{"formula": "Cu₃VTe₂S₂", "sg": "Cmm2, No. 35", "xc": "ML-r²SCAN, quasi-harmonic to first order", "direction-averaged linear expansion coefficient αL(300 K) computed with the r2SCAN functional [×10⁻⁶ K⁻¹]": 13.0}
{"formula": "Sr₂Zn₃F₁₀", "sg": "C2/m, No. 12", "xc": "ML-r²SCAN, quasi-harmonic to first order", "direction-averaged linear expansion coefficient αL(300 K) computed with the r2SCAN functional [×10⁻⁶ K⁻¹]": 16.3}
{"formula": "Ba₇CaFe₃Co₂₁", "sg": "P3̄1m, No. 162", "xc": "ML-r²SCAN, quasi-harmonic to first order", "direction-averaged linear expansion coefficient αL(300 K) computed with the r2SCAN functional [×10⁻⁶ K⁻¹]": 13.8}
{"formula": "Pt₄CuSb₃", "sg": "P1, No. 1", "xc": "ML-r²SCAN, quasi-harmonic to first order", "direction-averaged linear expansion coefficient αL(300 K) computed with the r2SCAN functional [×10⁻⁶ K⁻¹]": 11.9}
{"formula": "ErCoB", "sg": "Pmmm", "xc": "ML-r²SCAN, quasi-harmonic to first order", "direction-averaged linear expansion coefficient αL(300 K) computed with the r2SCAN functional [×10⁻⁶ K⁻¹]": 8.2}
{"formula": "Zr₃Mn₄Ge₄", "sg": "Immm, No. 71", "xc": "ML-r²SCAN, quasi-harmonic to first order", "direction-averaged linear expansion coefficient αL(300 K) computed with the r2SCAN functional [×10⁻⁶ K⁻¹]": 11.0}
{"formula": "CsTaAs2", "sg": "I-42d", "xc": "ML-r2SCAN", "mean linear CTE at room temperature [×10⁻⁶ K⁻¹]": 11.0}
{"formula": "CdAl₂Se₄ (cadmium aluminum selenide)", "sg": "Pc, No. 7", "xc": "ML-r²SCAN, quasi-harmonic to first order", "direction-averaged linear expansion coefficient αL(300 K) computed with the r2SCAN functional [×10⁻⁶ K⁻¹]": 8.1}
{"formula": "Sr₂In₂O₅", "sg": "Ima2, No. 46", "xc": "ML-r2SCAN", "mean linear CTE at room temperature [×10⁻⁶ K⁻¹]": 9.7}
{"formula": "SrScRh₆B₄", "sg": "Cmcm, No. 63", "xc": "ML-r²SCAN, quasi-harmonic to first order", "direction-averaged linear expansion coefficient αL(300 K) computed with the r2SCAN functional [×10⁻⁶ K⁻¹]": 8.3}
{"formula": "W₂N₂₁Si₆", "sg": "Fm3̄m, No. 225", "xc": "ML-r2SCAN", "mean linear CTE at room temperature [×10⁻⁶ K⁻¹]": 3.1}
{"formula": "Ti₄Nb₂SiBi₂C", "sg": "P2₁/m, No. 11", "xc": "ML-r2SCAN", "mean linear CTE at room temperature [×10⁻⁶ K⁻¹]": 8.4}